Machine-learning estimates, not calculations

According to ML-HSE06, B on Si's site next to interstitial F in 4H-SiC (remark: shallow levels aren't counted) has an energy of the 0/-2 transition above the valence band top of 2.16 eV.